# Neural-network predictions for possibly hypothetical materials

ML-r²SCAN predicts that Y$_{3}$(BO$_{3}$)Te$_{3}$ (P1) (at 300 kelvin) has a lattice thermal conductivity along the c axis of 1.6 W/(m·K).